Machine-learning estimates, not calculations

[ML-predicted DFT-r2SCAN] 3C-SiC, diffusion of Si-site Nb via Si vacancies, -1 charge state: migration barrier = 4.52 eV
[surrogate DFT-r2SCAN] β-Ga2O3, interstitial Sn diffusion, neutral: migration barrier = 0.58 eV
[estimated DFT-r2SCAN] polar orthorhombic HfO2, diffusion of O-site Se via O vacancies, -2 charge state: migration barrier = 3.39 eV
[ML-predicted DFT-r2SCAN] bixbyite Sc2O3, interstitial La diffusion, +3 charge state: migration barrier = 2.24 eV
[estimated DFT-r2SCAN] tetragonal SrTiO3, interstitial Ba diffusion, +2 charge state: migration barrier = 1.53 eV
[ML-DFT-HSE06] MgO, diffusion of Mg-site Sb via Mg vacancies, -1 charge state: migration barrier = 2.76 eV
[ML-DFT-r2SCAN] rhombohedral LaAlO3, interstitial Pt diffusion, +2 charge state: migration barrier = 2.29 eV
[estimated DFT-r2SCAN] θ-Al2O3, diffusion of Al-site K via Al vacancies, -5 charge state: migration barrier = 2.87 eV
[estimated DFT-HSE06] rutile GeO2, interstitial B diffusion, +3 charge state: migration barrier = 0.98 eV
[surrogate DFT-HSE06] wurtzite BeO, diffusion of Be-site Ta via Be vacancies, +1 charge state: migration barrier = 2.61 eV
[surrogate DFT-r2SCAN] zincblende ZnS, diffusion of Zn-site As via Zn vacancies, -2 charge state: migration barrier = 1.87 eV
[estimated DFT-r2SCAN] GaSb, diffusion of Ga-site Ta via Ga vacancies, -2 charge state: migration barrier = 1.8 eV